Estimates for ideal, clean interfaces

{"formula": "rock-salt KI(100) grown on cubic Cu₃NbS₄(100)", "xc": "surrogate r2SCAN+rVV10", "work of separation [J m⁻²]": 0.5}
{"formula": "cubic Ca(100) grown on tetragonal TaAs(103)", "xc": "surrogate r2SCAN+rVV10", "work of separation [J m⁻²]": 1.85}
{"formula": "Pm-3m PaIr3(100) on Fm-3m LiF(100)", "xc": "surrogate r2SCAN+rVV10", "remark": "this method failed a lab check: work of separation", "work of separation [J m⁻²]": 0.74}
{"formula": "Cc Cu2SiSe3(010) on P21/m HfSe3(10-1)", "xc": "surrogate r2SCAN+rVV10", "work of separation [J m⁻²]": 0.39}